Rough figures, taken from calculations and perturbed at random

We ran approximate HSE06 on a complex of a C_O substitution and F replacing an O atom in monoclinic HfO2 and found that its transition level above valence band (+4/+2) is 2.72 eV.

When an extra H atom between lattice sites next to a single B vacancy in cubic BN is calculated with approximate HSE06, the complex binding energy for total charge 0 is 5.9 eV.

We ran approximate HSE06 on C on O's site next to Si on Al's site in α-Al2O3 (R-3c) and found that its binding energy (positive if they attract) (C_O(+2) + Si_Al(+1) → C_O–Si_Al(+3)) is 0.32 eV.

When Cu on the Ga site in zinc-blende GaAs (F-43m) is calculated with approximate HSE06, the ε(-1/-2) − E_V is 0.92 eV.